Surrogate-model predictions

We ran surrogate r²SCAN+rVV10 on CdTe(110) [F4̄3m] on top of Ba₂ZnAs₂(010) [Ibam] and found that its W_sep is 0.49 J/m^2. We ran surrogate r²SCAN+rVV10 on Ti₂O(011̄1) [P3̄m1] on top of Cr₂AlC(101̄0) [P6₃/mmc] and found that its W_sep is 2.34 J/m^2. When Sr₂GeSe₄(010) [Ama2] on top of Y₃TaO₇(100) [C222₁] is calculated with surrogate r²SCAN+rVV10, the W_sep is 1.42 J/m^2. When V(110) [Im3̄m] on top of MgSe(100) [Fm3̄m] is calculated with surrogate r²SCAN+rVV10 (remark: this method failed a lab check: work of separation), the W_sep is 1.67 J/m^2. We ran surrogate r²SCAN+rVV10 on Ta₃AlC₂(0001) [P6₃/mmc] on top of SiC₂N₄(111) [Pn3̄m] (remark: this method failed a lab check: work of separation) and found that its W_sep is 1.96 J/m^2. We ran surrogate r²SCAN+rVV10 on Ce(001) on Ta3N5(011) (pseudobrookite structure) (remark: this method failed its lab check) and found that its W_sep is 2.95 J/m^2.